ML estimates (not calculations).

| compound | symmetry | case | functional | phonon thermal conductivity [W m-1 K-1] |
|---|---|---|---|---|
| Hf3SnO8 | P-43m | at 300 K | ML-DFT-r2SCAN | 3.7 |
| Ga$_2$HgS$_4$ | I$\bar{4}$, tetragonal | at 300 K | ML-r2SCAN+rVV10 | 2.48 |
| LaAlS3 | R3m | at 300 K | ML-DFT-r2SCAN | 3.44 |
| BiMnCu$_2$Se$_4$ | Pmn2$_1$, orthorhombic | at 300 K | ML-DFT-r2SCAN | 1.44 |